ML estimates for real and hypothetical materials (not calculations)

Q: What does ML-r²SCAN+rVV10 give for scandium arsenide (ScAs₂) (P2₁/m)?
A: The elastic tensor component C66 is 59 GPa.

Q: What does ML-DFT (r2SCAN) give for strontium iridium tantalum oxide (Sr₂IrTaO₆) (C2/m)?
A: The elastic tensor component C66 is 46 GPa.

Q: What does ML-DFT (r2SCAN) give for Fe₂NaGeN (Cmcm)?
A: The elastic tensor component C66 is 46 GPa.

Q: What does ML-DFT (r2SCAN) give for lanthanum calcium iridium silicide (LaCaIr₂Si₂) (P4mm)?
A: The elastic tensor component C66 is 106 GPa.

Q: What does ML-DFT (r2SCAN) give for CoAgSi₂O₆ (C2/c)?
A: The elastic tensor component C66 is 66 GPa.

Task: estimate the ML-r²SCAN+U result for barium titanium oxide (BaTi₁₁O₂₀) (P1̄).
Answer: elastic tensor component C66 77 GPa

Task: estimate the ML-DFT (r2SCAN) result for intermetallic VTi₅Ga₄ (P4/mmm).
Answer: elastic tensor component C66 88 GPa

Task: estimate the ML-r²SCAN+rVV10 result for potassium tin molybdenum selenide (K₂Sn₂Mo₂Se₁₁) (C2/c).
Answer: elastic tensor component C66 8 GPa

Task: estimate the ML-DFT (r2SCAN) result for strontium palladium rhodium oxide (Sr₂PdRhO₆) (C2/m).
Answer: elastic tensor component C66 32 GPa

Q: What does ML-r²SCAN+rVV10 give for Ag₆As₃P₃Pb₂S₁₄ (P2₁/c)?
A: The elastic tensor component C66 is 16 GPa.

Task: estimate the ML-DFT (r2SCAN) result for Zn₃SeO₆ (P2₁/c).
Answer: elastic tensor component C66 66 GPa

Task: estimate the ML-DFT (r2SCAN) result for Fe₄Mn₄ScYGe₁₂ (I4̄2m).
Answer: elastic tensor component C66 66 GPa